At the ML-r2SCAN+U level, the iron phosphate(010) surface (space group Cmcm, orthorhombic) (from the bulk band edges) shows an ionization potential of 9.07 eV.
According to ML-r2SCAN+rVV10, Al(001) on SrHfO3(001) (orthorhombic perovskite structure) (remark: this method failed a lab check) has a work of separation of 1.39 J/m².
At the ML-r2SCAN+rVV10 level, C13H13FO4 (space group P21) (remark: without LO-TO splitting) shows a top optical phonon of 3259 cm⁻¹.
According to ML-DFT (r2SCAN), PaPb2Rb3O6 (space group P-3m1, trigonal) has a hole mass of 2.00 m_e.